These calculated values have been blurred a little, so none is exact

| crystal | space group | case | theory | remark | result |
|---|---|---|---|---|---|
| GaAs | F-43m | Zr migration by the interstitial mechanism, zinc-blende, charge +1, unpaired electrons: 3 | approximate r²SCAN | If the spin changes on the way, to 1 unpaired electrons, the barrier in r2SCAN could be as low as 1.26 eV | 3D migration barrier 2.41 eV |
| Ga2O3 | C2/m | vacancy-assisted diffusion of substitutional beryllium on gallium sites, β-phase, q=-4 | approximate r²SCAN | The guest and the vacancy have formal charges of one sign, so they may repel, and be kept together only by the definition | migration energy along [0 0 1] 1.93 eV |
| Nb | Im-3m | B migration by the interstitial mechanism, bcc | approximate r²SCAN | - | 3D migration barrier 0.64 eV |
| CdTe | F-43m | Mg migration by the vacancy mechanism, zinc-blende, on Cd's site, paired with a vacancy of Cd, charge -2 | approximate r²SCAN | - | 3D migration barrier 0.81 eV |
| BN | P63/mmc | interstitial potassium diffusion, hexagonal, q=+1 | approximate HSE | - | (0 0 1) in-plane migration barrier 0.29 eV |
| Ta | Im-3m | vacancy-assisted diffusion of substitutional vanadium on tantalum sites, bcc | approximate r²SCAN | - | 3D migration barrier 0.92 eV |
| SiC | F-43m | vacancy-assisted diffusion of substitutional antimony on silicon sites, 3C, q=0, unpaired electrons: 1 | approximate HSE | - | 3D migration barrier 5.11 eV |
| ZnS | F-43m | interstitial helium diffusion, zinc-blende, q=0 | approximate r²SCAN | - | 3D migration barrier 0.63 eV |
| GaSb | F-43m | interstitial vanadium diffusion, zinc-blende, q=+2, unpaired electrons: 3 | approximate r²SCAN | - | 3D migration barrier 1.16 eV |
| NiSi | Pnma | vacancy-assisted diffusion of substitutional molybdenum on nickel sites, orthorhombic | approximate r²SCAN | - | migration energy along [0 1 0] 1.49 eV |
| WSe2 | P63/mmc | interstitial hydrogen diffusion, bulk 2H, q=+1 | approximate r²SCAN | - | (0 0 1) in-plane migration barrier 1.12 eV |
| ZnTe | F-43m | interstitial calcium diffusion, zinc-blende, q=+2 | approximate r²SCAN | - | 3D migration barrier 1.29 eV |